# Approximate values from a learned model for materials that may not exist

According to ML-HSE06+D3, a neutral S-site vacancy in rhombohedral Bi$_2$SnS$_4$ (space group R-3m, #166) (S-rich) has a formation enthalpy of 1.74 eV.

At the ML-r2SCAN level, a neutral N-site vacancy in orthorhombic AlGe$_2$N$_3$ (space group Pmn2$_1$, #31) (N-rich) shows a formation enthalpy of 3.17 eV.

At the ML-r2SCAN level, a neutral Mn-site vacancy in orthorhombic Ag$_3$Mn (space group Pmmn, #59) (Mn-rich) shows a formation enthalpy of 0.89 eV.

According to ML-r2SCAN, a neutral Ca-site vacancy in hexagonal Ca$_2$BeSi$_3$ (space group P6/mmm, #191) (Ca-rich) has a formation enthalpy of 3.02 eV.

According to ML-PBEsol, a neutral Pt-site vacancy in cubic ScPt$_7$ (space group Fm-3m, #225) (Pt-rich) has a formation enthalpy of 0.85 eV.

According to ML-r2SCAN, a neutral S-site vacancy in monoclinic Ca$_6$Ge$_2$Te$_3$Se$_3$S$_2$ (space group Cm, #8) (S-rich) has a formation enthalpy of 4.14 eV.

At the ML-r2SCAN level, a neutral Al-site vacancy in rhombohedral Al$_6$Sn$_5$ (space group R-3c, #167) (Al-rich) shows a formation enthalpy of 0.70 eV.

At the ML-r²SCAN+U level, a neutral Mg vacancy in Mg2NiO3 (space group C2/c) (Mg-rich) shows a formation enthalpy of 7.78 eV.